Machine-learning estimates, not calculations

Crystal	Functional	Remark	Result
Im-3m Cs(110) on Pnma SrRuO3(100)	ML-predicted r2SCAN+rVV10	-	separation work 1.2 J/m²
Fd-3m Bi2Ir2O7(100) on I4/mmm WSi2(001)	ML-predicted r2SCAN+rVV10	-	separation work 2.83 J/m²
TiS₂(0001) [P-3m1] on top of PdS₂(001) [Pbca]	ML-predicted r2SCAN+rVV10	-	separation work 0.32 J/m²
P63mc MoN(11-20) on I41/amd YSi2(103)	ML-predicted r2SCAN+rVV10	-	separation work 2.53 J/m²
PtCoO₂(0001) [R-3m] on top of CoCr₂O₄(111) [Fd-3m]	ML-predicted r2SCAN+rVV10	this method failed a lab check: work of separation	separation work 2.28 J/m²
LaCrO₃(110) [Pnma] on top of FeP₂(010) [Pnnm]	ML-predicted r2SCAN+rVV10	-	separation work 1.84 J/m²
Ba₃V₂O₈(01-12) [R-3m] on top of SiGe(110) [F-43m]	ML-predicted r2SCAN+rVV10	-	separation work 0.89 J/m²
RbDyS₂(0001) [R-3m] on top of Ca₄As₂O(101) [I4/mmm]	ML-predicted r2SCAN+rVV10	-	separation work 0.64 J/m²
Ni(111) [Fm-3m] on top of Ag₂BaSnS₄(100) [I222]	ML-predicted r2SCAN+rVV10	this method failed a lab check: work of separation	separation work 1.83 J/m²
W(110)–rhombohedral oxyfluoride-type YOF(0001) interface	ML-predicted r2SCAN+rVV10	this method failed a lab check: a work of adhesion's change between two substrates	ideal work of separation (W_sep) 0.64 J/m²
LiGa(100) [Fd-3m] on top of Ga₄GeO₈(20-1) [C2/m]	ML-predicted r2SCAN+rVV10	this method failed a lab check: work of separation	separation work 0.88 J/m²
P4/mmm PdHg(110) on P-6m2 LiPd(10-10)	ML-predicted r2SCAN+rVV10	-	separation work 2.41 J/m²
Pt₂B(10-10) [P6₃/mmc] on top of NbB(010) [Cmcm]	ML-predicted r2SCAN+rVV10	-	separation work 4.78 J/m²
Pt₃Ge₂(101) [Pnma] on top of TlF₃(101) [Pnma]	ML-predicted r2SCAN+rVV10	this method failed a lab check: work of separation	separation work 1.77 J/m²
PrPt₂(111) [Fd-3m] on top of ScPd₃(111) [Pm-3m]	ML-predicted r2SCAN+rVV10	-	separation work 3.24 J/m²
Y₂C(0001) [R-3m] on top of KCl(100) [Fm-3m]	ML-predicted r2SCAN+rVV10	this method failed a lab check: work of separation	separation work 0.28 J/m²
R-3m KTbS2(10-14) on I-42d AgGaTe2(110)	ML-predicted r2SCAN+rVV10	-	separation work 0.44 J/m²
Fm-3m LaTe(100) on P42/mnm IrO2(100)	ML-predicted r2SCAN+rVV10	-	separation work 3.05 J/m²
Rh(111) [Fm-3m] on top of In(101) [I4/mmm]	ML-predicted r2SCAN+rVV10	-	separation work 3.31 J/m²
Os(0001) on ZnWO4(010) (wolframite structure)	ML-predicted r2SCAN+rVV10	this method failed a lab check: a work of adhesion's change between two substrates	ideal work of separation (W_sep) 1.25 J/m²
NiMnSb(111) [F-43m] on top of CdS(0001)B [P6₃mc]	ML-predicted r2SCAN+rVV10	this method failed a lab check: work of separation	separation work 1.85 J/m²
TaSb₂(10-1) [C2/m] on top of Pt₂Si(101) [I4/mmm]	ML-predicted r2SCAN+rVV10	-	separation work 1.5 J/m²
LiI(111) [Fm-3m] on top of Cs₂SnCl₆(111) [Fm-3m]	ML-predicted r2SCAN+rVV10	-	separation work 0.31 J/m²
Pm-3m YbPd(110) on P-3m1 HfTe2(0001)	ML-predicted r2SCAN+rVV10	-	separation work 1.39 J/m²